These calculated values have been blurred a little, so none is exact.

Note that the approximate r²SCAN shift of the VBO and CBO (AlN − GaN) for arsenic substituted for nitrogen at the interface of AlN grown on GaN(0001) (2D concentration of 0.71×10¹⁴ atoms per cm²) is -0.04 eV.
What does approximate HSE give for the metastable double donor level (+2/+1) below E$_c$ of the $\mathrm{Ge_{Si}}$-$\mathrm{S_{O}}$ complex in alpha-quartz O$_2$Si? about 7.46 eV.
The approximate r2SCAN+rVV10 with HSE06 band edges data give the VBM of ZnS relative to Sr$_2$TiO$_4$ for cubic ZnS(100)/tetragonal Sr$_2$TiO$_4$(001) as 1.2 eV.
Note that the approximate r²SCAN energy for Ga-site substitution in the In$_{0.25}$Ga$_{0.75}$N interior with respect to the main interfacial site for Mn in place of Ga or In at the interface of In0.25Ga0.75N on GaN(0001) (2.85×10¹⁴ per cm²) (remark: a nearly equal site gives another shift) is about -0.1 eV.
The predicted VBM of ZnTiO$_3$ relative to MgS for rhombohedral ZnTiO$_3$(0001)/cubic MgS(100), using approximate r2SCAN+rVV10 with HSE06 band edges, is about -1.93 eV.
For reference, the approximate HSE energy change on moving from the main interface site to an interstitial site in the bulk of germanium for Br as an interstitial at the interface of GaAs on Ge(110) (1.46×10¹⁴ per cm²) (remark: another sort of site lies lower) is 0.27 eV.
With the approximate HSE06 with spin–orbit coupling functional, the CBM of AlP relative to GaP for the GaP/AlP heterojunction, pseudomorphic on AlP(001) works out to about -0.38 eV.
For Na as an interstitial at the interface of Ge on Si(111) (1.95×10¹⁴ per cm²), the E(impurity at interface) − E(impurity in bulk Si) at the approximate HSE level of theory is -0.2 eV.
We report the approximate r²SCAN 3D migration barrier for Be migration by the interstitial mechanism in ZnS (F-43m, zinc-blende, charge +2) as about 0.90 eV.
For the metastable acceptor level (0/−1) above E$_v$ of the $\mathrm{As_{Si}}$-$\mathrm{As_{Si}}$ complex in low quartz (O$_2$Si) (remark: the host may rearrange around As_Si–As_Si(0)), approximate r²SCAN yields about 4.4 eV.
Density functional theory with approximate HSE puts the binding energy for E$_F$ = E$_v$ + E$_g$/2 (positive means attraction) for Zn on In's site next to Zn on In's site in bixbyite In2O3 (Ia-3) at 0.35 eV.
At the approximate HSE level, the metastable triple acceptor level (−2/−3) below E$_c$ for the $\mathrm{Si_{Hf}}$-$\mathrm{V_{Hf}}$ complex in monoclinic HfO$_2$ (remark: Si_Hf–v_Hf can rearrange into a lower defect) is about 4.06 eV.
For the triple acceptor level (−2/−3) above E$_v$ for a vacancy of Si next to interstitial H in Si2N2O (Cmc21) (remark: v_Si–H_i(-3) may not be converged), the approximate HSE value is about 3.38 eV.
Here the energy barrier for migration along [0 0 1] for Ta hopping between interstitial positions in orthorhombic N$_2$OSi$_2$ (doubly positive, unpaired electrons: 3) is given by approximate r²SCAN as about 0.9 eV.
For arsenic replacing silicon at site 7, surrounded by 4 Ti, 2 Ge and 2 Si, in an amorphous Ti$_{0.33}$(Si,Ge)0.67 film contacting Si$_{0.5}$Ge$_{0.5}$ (sample 4), the approximate r2SCAN (VASP, relaxed) ΔΦ$_{Bn}$ is 0.0 eV.
As for cubic ZrO$_2$(110)/spinel ZnAl$_2$S$_4$(110), the VBM of ZrO$_2$ relative to ZnAl$_2$S$_4$ with approximate r2SCAN+rVV10 with HSE06 band edges comes out at -0.4 eV.
